Surrogate-model predictions

We ran ML-r2SCAN+rVV10 on P63/m Si3N4(11-20) on Pn-3m SiC2N4(100) and found that its potential step due to the interface dipole is -0.7 eV.
When ScAl3N4(010) (Cm) [wurtzite (11-20)] deposited on LaSF(001) (P4/nmm) is calculated with ML-r2SCAN+rVV10, the potential step due to the interface dipole is -1.1 eV.
We ran ML-r2SCAN+rVV10 on P4/mbm Hf3Ge2(111) on P21/c LaTaO4(001) and found that its potential step due to the interface dipole is 1.2 eV.
We ran ML-r2SCAN+rVV10 on Ga4GeO8(20-1) (C2/m) deposited on Ca3PN(100) (Pm-3m) and found that its potential step due to the interface dipole is 3.0 eV.
When Pa-3 SrN2O6(111) on P-3m1 La2O3(01-11) is calculated with ML-r2SCAN+rVV10, the potential step due to the interface dipole is 0.7 eV.
We ran ML-r2SCAN+rVV10 on BN(110) (F-43m) deposited on PbSe(100) (Fm-3m) and found that its potential step due to the interface dipole is 0.4 eV.
When Ag2SeO4(111) (Fddd) deposited on K3As(0001) (P6_3/mmc), fit 2 is calculated with ML-r2SCAN+rVV10, the potential step due to the interface dipole is 2.7 eV.
When Cmce KO(110) on P-3m1 Pr2O3(0001) is calculated with ML-r2SCAN+rVV10, the potential step due to the interface dipole is -2.1 eV.
When Pm-3m FeRh(110) on Pm-3m PbTiO3(110) is calculated with ML-r2SCAN+rVV10, the potential step due to the interface dipole is 1.1 eV.
When MgCl2(0001) (P-3m1) deposited on InGaP2(100) (P-4m2) [zincblende (110)], fit 3 is calculated with ML-r2SCAN+rVV10, the potential step due to the interface dipole is -0.2 eV.
We ran ML-r2SCAN+rVV10 on CsF(100) (Fm-3m) deposited on Y2SiO5(10-1) (C2/c) and found that its potential step due to the interface dipole is -2.7 eV.
We ran ML-r2SCAN+rVV10 on BaO(100) (Fm-3m) deposited on InP(110) (F-43m) and found that its potential step due to the interface dipole is -2.6 eV.
When SrO(100) (Fm-3m) deposited on MgSe(100) (Fm-3m) is calculated with ML-r2SCAN+rVV10, the potential step due to the interface dipole is -2.2 eV.
We ran ML-r2SCAN+rVV10 on Ti(10-10) (P6_3/mmc) deposited on BaTiO3(100) (Amm2) and found that its potential step due to the interface dipole is -0.3 eV.
We ran ML-r2SCAN+rVV10 on FeNi(001) (P4/mmm) deposited on Y2O3(110) (Ia-3) and found that its potential step due to the interface dipole is 2.5 eV.
When Sb2S3(100) (Pnma) deposited on Lu2O3(100) (Ia-3) is calculated with ML-r2SCAN+rVV10, the potential step due to the interface dipole is 1.0 eV.
When P21/c As2Se3(010) on Fm-3m SrCl2(110) is calculated with ML-r2SCAN+rVV10, the potential step due to the interface dipole is 0.2 eV.
We ran ML-r2SCAN+rVV10 on Cmcm SnSe(010) on P213 RuSi(100) and found that its potential step due to the interface dipole is -0.5 eV.
When Te(10-10) (P3_121) deposited on FeSe2(001) (Pnnm) is calculated with ML-r2SCAN+rVV10, the potential step due to the interface dipole is -0.4 eV.
When ZnSe(110) (F-43m) deposited on InSb(100) (F-43m) is calculated with ML-r2SCAN+rVV10, the potential step due to the interface dipole is 0.4 eV.
When CdSnAs2(100) (I-42d) deposited on Sr2TiO4(001) (I4/mmm) is calculated with ML-r2SCAN+rVV10, the potential step due to the interface dipole is 2.6 eV.
When TiRu(111) (Pm-3m) deposited on ZrO2(111) (Fm-3m) is calculated with ML-r2SCAN+rVV10, the potential step due to the interface dipole is 0.1 eV.
We ran ML-r2SCAN+rVV10 on Sr3SiO(100) (Pnma) deposited on ZnGeN2(010) (Pna2_1) and found that its potential step due to the interface dipole is -2.8 eV.
When YMg(100) (Pm-3m) deposited on Sr2Nb2O7(010) (Cmc2_1), fit 2 is calculated with ML-r2SCAN+rVV10, the potential step due to the interface dipole is -0.7 eV.
When Cs2PbCl6(110) (Fm-3m) deposited on RuSb2(110) (Pnnm) is calculated with ML-r2SCAN+rVV10, the potential step due to the interface dipole is 1.3 eV.
When BaTiO3(11-20) (R3m) deposited on Dy2O3(110) (Ia-3) is calculated with ML-r2SCAN+rVV10, the potential step due to the interface dipole is 1.0 eV.
When Fm-3m NiSi2(111) on I-42d CuAlS2(101) is calculated with ML-r2SCAN+rVV10, the potential step due to the interface dipole is -0.3 eV.
When TiB2(10-12) (P6/mmm) deposited on AgLaOS(001) (P4/nmm) is calculated with ML-r2SCAN+rVV10, the potential step due to the interface dipole is 0.2 eV.
We ran ML-r2SCAN+rVV10 on NbSe3(001) (P2_1/m) deposited on ZrCoBi(100) (F-43m) and found that its potential step due to the interface dipole is 1.5 eV.
We ran ML-r2SCAN+rVV10 on CuGaTe2(110) (I-42d) deposited on ZnF2(110) (P4_2/mnm) and found that its potential step due to the interface dipole is -0.7 eV.
We ran ML-r2SCAN+rVV10 on RuAl2(001) (Fddd) deposited on SiC(100) (F-43m) and found that its potential step due to the interface dipole is -1.7 eV.
When ErMg(100) (Pm-3m) deposited on AlN(11-20) (P6_3mc) is calculated with ML-r2SCAN+rVV10, the potential step due to the interface dipole is -0.5 eV.